Approximate values from a learned model for materials that may not exist (not simulated directly):

We ran ML-HSE06 + SOC on the AlxGa1−xN (x = 0.8125)–InxGa1−xN (x = 0.125) heterointerface on a (10−10) GaN substrate (remark: this method failed a lab check) and found that its CBO (In0.125Ga0.875N − Al0.8125Ga0.1875N) is -1.16 eV.

When the In0.9375Ga0.0625As0.5P0.5–GaAs1−xSbx (x = 0.6875) heterointerface on a (001) In0.4375Ga0.5625Sb substrate is calculated with ML-HSE06 + SOC (remark: this method failed a lab check), the VBO (In0.9375Ga0.0625As0.5P0.5 − GaAs0.3125Sb0.6875) is -0.52 eV.